Surrogate-model predictions

estimated r²SCAN+rVV10 predicts that the CoPt (100) (P4/mmm)/MgF<sub>2</sub> (110) (P4<sub>2</sub>/mnm) interface (remark: this method failed a lab check: work of separation) has a W<sub>sep</sub> of 0.62 J/m^2.

estimated r²SCAN+rVV10 predicts that the CaF<sub>2</sub> (111) (Fm-3m)/AlAs (111)A (F-43m) interface has a W<sub>sep</sub> of 1.25 J/m^2.

estimated r²SCAN+rVV10 predicts that the CoGe<sub>2</sub> (201) (Cmce)/Si (110) (Fd-3m) interface (remark: this method failed a lab check: work of separation) has a W<sub>sep</sub> of 2.23 J/m^2.

estimated r²SCAN+rVV10 gives Fd-3m PrMg2(110) on P42/nmc ZrO2(100) (remark: this method failed a lab check: work of separation) a W<sub>sep</sub> of 1.74 J/m^2.

estimated r²SCAN+rVV10 predicts that P6/mmm TiB2(10-11) on P63/mmc Hf2S(0001) has a W<sub>sep</sub> of 4.22 J/m^2.

estimated r²SCAN+rVV10 gives Fd-3m YPt2(100) on P-6m2 TaN(10-11) a W<sub>sep</sub> of 3.57 J/m^2.

estimated r²SCAN+rVV10 predicts that P-3m1 PdTe2(0001) on P63/mmc Re(0001) has a W<sub>sep</sub> of 2.3 J/m^2.

estimated r²SCAN+rVV10 gives the NiGe (101) (Pnma)/LaRh (010) (Cmcm) interface a W<sub>sep</sub> of 2.55 J/m^2.